Source of all values: a machine-learned model estimating the named method's output, not calculations or measurements. Some random noise has been added.

As for an extra F atom between lattice sites adjacent to a single N atom replacing Si in SiGe, ordered as zinc blende (the real alloy is random), the pair stabilization energy (energy saved by combining two neutral defects into a neutral complex) with surrogate HSE06 comes out at about 1.6 eV.
With surrogate HSE06, the neutral-pair binding energy for one Te atom in place of a host O atom as a nearest neighbour of the Au_i defect in CeO2 is 0.87 eV.
Here the film-substrate work of separation (including relaxation, with the impurity remaining on the surface where it is more stable) for the Sn(100)/rock salt-type HfN(001) interface with B at a coverage of 0.92 ML (remark: not checked against measurements) is given by surrogate r2SCAN as 1.07 J/m2.
We report the surrogate r2SCAN interface segregation energy (lowest-energy interface site minus semiconductor bulk site) for the H_i defect in the interfacial region of amorphous Al2O3/Si3Ge(001) (remark: an idealized interface; a learned potential made the glass) as about -1.3 eV.
